orthorhombic Cu2SnTe3(010) on zircon-type YVO4(100)
functional: ML-r2SCAN+rVV10 with HSE06 band edges
remark: this method failed a lab check
n-type SBH: 0.51 eV

amorphous Ga29As23Se48 (at.%)
functional: ML-HSE06
remark: a learned potential made the glass
predicted bandgap energy with band tails omitted: 2.27 eV

Y3Rh9Ga3Si2 in P-62m
functional: ML-r2SCAN
formation energy: -0.97 eV per atom

Al2HfGe2Se7 in P-1, triclinic
functional: ML-r2SCAN+rVV10
remark: without LO-TO splitting
top zone-centre optical mode: 400 cm-1